| Compound | Space group | Method | Plasma energy [eV] |
|---|---|---|---|
| Ba6SrCa2 | P-1, triclinic | ML-r²SCAN | 1.3 |
| Hf2AuIr | Amm2 | ML-r²SCAN | 3.7 |
| Au2Sr3Se | P-1 | ML-r2SCAN+rVV10 | 2.2 |
| Ba2Mg6AuNi | R-3m, rhombohedral | ML-r²SCAN | 3.1 |
| BaRu4Au7 | P-1, triclinic | ML-r²SCAN | 2.8 |
| Cr2FeGaO | P4/mmm, tetragonal | ML-r²SCAN | 3.0 |
| NiAlCuIn | F-43m, cubic | ML-r²SCAN | 7.1 |
| filled skutterudite YRu4P12 | - | ML-r²SCAN | 1.7 |
| CaSc3Ni2 | Pmc21 | ML-r²SCAN | 2.1 |
| LaMg11Ag | C2/m, monoclinic | ML-r²SCAN | 4.0 |
| Th2NpIn3PdRh2 | P-62m, hexagonal | ML-r²SCAN | 2.3 |
| ScYFe4 | Pmma, orthorhombic | ML-r²SCAN | 2.7 |
| HfRu4Zn2Ge | P4/mmm | ML-r²SCAN | 4.7 |
| Gd3AuO | Pnma | ML-r2SCAN+rVV10 | 1.8 |
| V2PtGe | P2_1/m, monoclinic | ML-r²SCAN | 2.9 |
| Cu2TiAu | P4/mmm | ML-r²SCAN | 4.4 |